Values estimated by a neural network for known or invented materials (not simulated directly).

At the ML-r2SCAN level, amorphous Nb–La–Hf–O (14.9 at.% Nb, 13.6 at.% La, 4.6 at.% Hf and 66.9 at.% O) (remark: a learned potential made the glass) shows a static relative permittivity εr of 23.
At the ML-r2SCAN level, amorphous Hf–Si–Ta–O (27.2 at.% Hf, 4.6 at.% Si, 1.3 at.% Ta and 66.9 at.% O) (remark: a learned potential made the glass) shows a static relative permittivity εr of 16.
According to ML-r2SCAN, amorphous Mo86Ta14 oxide (remark: a learned potential made the glass) has a static relative permittivity εr of 15.
According to ML-r2SCAN, amorphous Mo42Ni33Al25 oxynitride with 25% N (remark: a learned potential made the glass) has a static relative permittivity εr of 15.
At the ML-r2SCAN level, amorphous Zn30In29W24Sn17 oxide (remark: a learned potential made the glass) shows a static relative permittivity εr of 15.
According to ML-r2SCAN, amorphous GeAsSbTe (atomic ratio Ge:As:Sb:Te = 11:22:9:58) (remark: a learned potential made the glass) has a static relative permittivity εr of 27.
At the ML-r2SCAN level, amorphous Hf–Si–Ta–O (21.1 at.% Hf, 6.5 at.% Si, 4.9 at.% Ta and 67.5 at.% O) (remark: a learned potential made the glass) shows a static relative permittivity εr of 15.
According to ML-r2SCAN, amorphous GeSbTeSe (atomic ratio Ge:Sb:Te:Se = 30:8:15:47) (remark: a learned potential made the glass) has a static relative permittivity εr of 16.
According to ML-r2SCAN, amorphous Al–P–Ca–O (20 at.% Al, 10.7 at.% P, 6.3 at.% Ca and 63 at.% O) (remark: a learned potential made the glass) has a static relative permittivity εr of 7.1.
At the ML-r2SCAN level, amorphous Hf–O–N (36.1 at.% Hf, 47.3 at.% O and 16.6 at.% N) (remark: a learned potential made the glass) shows a static relative permittivity εr of 23.
According to ML-r2SCAN, amorphous Hf–Si–Al–O (17.3 at.% Hf, 9.7 at.% Si, 7.6 at.% Al and 65.4 at.% O) (remark: a learned potential made the glass) has a static relative permittivity εr of 11.
At the ML-r2SCAN level, amorphous Si–B–Ti–O (20 at.% Si, 10.2 at.% B, 4.9 at.% Ti and 65 at.% O) (remark: a learned potential made the glass) shows a static relative permittivity εr of 4.5.
According to ML-r2SCAN, amorphous Zn57Si43 oxide (remark: a learned potential made the glass) has a static relative permittivity εr of 8.
At the ML-r2SCAN level, amorphous Cu88Sn12 oxynitride with 37% N (remark: a learned potential made the glass) shows a static relative permittivity εr of 16.
At the ML-r2SCAN level, amorphous Ga–Si–Ti–O (21.8 at.% Ga, 10.4 at.% Si, 4.8 at.% Ti and 63 at.% O) (remark: a learned potential made the glass) shows a static relative permittivity εr of 9.
At the ML-r2SCAN level, amorphous Ta–La–Ge–O (18.6 at.% Ta, 10.9 at.% La, 2.6 at.% Ge and 67.9 at.% O) (remark: a learned potential made the glass) shows a static relative permittivity εr of 19.
According to ML-r2SCAN, amorphous BTe (atomic ratio B:Te = 33:67) (remark: a learned potential made the glass) has a static relative permittivity εr of 16.
At the ML-r2SCAN level, amorphous Al–Bi–Ta–O (19.7 at.% Al, 18.1 at.% Bi, 1.6 at.% Ta and 60.6 at.% O) (remark: a learned potential made the glass) shows a static relative permittivity εr of 17.
According to ML-r2SCAN, amorphous Si41Se54Te5 (remark: a learned potential made the glass) has a static relative permittivity εr of 6.8.
According to ML-r2SCAN, amorphous Lu–La–Al–O (22.8 at.% Lu, 14 at.% La, 3.2 at.% Al and 60 at.% O) (remark: a learned potential made the glass) has a static relative permittivity εr of 19.
According to ML-r2SCAN, amorphous W–Si–O–N (25.7 at.% W, 4.9 at.% Si, 34.7 at.% O and 34.7 at.% N) (remark: a learned potential made the glass) has a static relative permittivity εr of 16.
At the ML-r2SCAN level, amorphous Ge41Ta33Ti26 oxide (remark: a learned potential made the glass) shows a static relative permittivity εr of 13.
At the ML-r2SCAN level, amorphous Zr61Ti22Mg17 oxide (remark: a learned potential made the glass) shows a static relative permittivity εr of 23.
At the ML-r2SCAN level, amorphous Ta–Si–Sn–Al–O (13.9 at.% Ta, 7.3 at.% Si, 7.3 at.% Sn, 3.2 at.% Al and 68.5 at.% O) (remark: a learned potential made the glass) shows a static relative permittivity εr of 11.